Estimates for ideal, clean interfaces

ML-r²SCAN+rVV10 run on I4/mmm NbGa3(101) on P42/mnm MnF2(101) (remark: this method failed a lab check: work of separation) finished: work of separation = 1.08 J/m²
ML-r²SCAN+rVV10 run on ruthenium(10-10) [P63/mmc]/Pd2B(101) [Pnnm] finished: work of separation = 4.22 J/m²